Predictions of a model fitted to DFT (not calculations)

Q: What does ML-r2SCAN give for the (112) surface plane of lanthanum(III) phosphate (LaPO4) in I41/a?
A: The tensile surface stress τ averaged over in-plane directions is 1.2 N/m.

Q: What does ML-r2SCAN give for the (0001) surface plane of scandium monoselenide (ScSe) in P63/mmc?
A: The tensile surface stress τ averaged over in-plane directions is 1.0 N/m.